Surrogate-model predictions

Formula	Functional	Remark	Work of separation [J/m²]
Pt(110) [Fm-3m] grown on MgGeP2(100) [I-42d]	surrogate r²SCAN+rVV10	this method failed a lab check: work of separation	3.5
LaB6(111) [Pm-3m] grown on CuAu3(111) [Pm-3m]	surrogate r²SCAN+rVV10	-	2
TiSe(10-10) [P6_3/mmc] grown on Ir(100) [Fm-3m]	surrogate r²SCAN+rVV10	-	3.6
Co2FeAl(111) [Fm-3m] grown on BaMg2As2(0001) [P-3m1]	surrogate r²SCAN+rVV10	this method failed a lab check: work of separation	1.8
Ru2Si(100) [Pnma] grown on ScF3(110) [Pm-3m]	surrogate r²SCAN+rVV10	this method failed a lab check: work of separation	0.6
Ir2Si(100) [Pnma] grown on ZrGe2(010) [Cmcm]	surrogate r²SCAN+rVV10	-	4.6
HfSe3(001) [P2_1/m] grown on HoAuSn(110) [F-43m]	surrogate r²SCAN+rVV10	-	1.3
TaGe2(10-10) [P6_222] grown on Cu2CdSiTe4(110) [I-42m]	surrogate r²SCAN+rVV10	this method failed a lab check: work of separation	1.5
P6422 TaSi2(0001) on Cmcm YGe(010)	surrogate r²SCAN+rVV10	-	2.9
Hf(10-11) [P6_3/mmc] grown on GaAs(110) [F-43m]	surrogate r²SCAN+rVV10	this method failed a lab check: work of separation	2.6
TiRu(100) [Pm-3m] grown on Nb2O5(001) [C2/c]	surrogate r²SCAN+rVV10	this method failed a lab check: work of separation	3.1
AgInSe2(110) [I-42d] grown on KI(100) [Fm-3m]	surrogate r²SCAN+rVV10	-	0.2
ScSe(100) [Fm-3m] grown on SiSe2(010) [Ibam]	surrogate r²SCAN+rVV10	this method failed a lab check: work of separation	0.4
Pm-3m TiTc(100) on P63/mmc C(0001)	surrogate r²SCAN+rVV10	-	1.7
Fm-3m Co2MnSi(110) on Pm-3m CoAl(110)	surrogate r²SCAN+rVV10	-	5.1
Co(110) [Fm-3m] grown on NdGa2(10-11) [P6/mmm]	surrogate r²SCAN+rVV10	-	3.3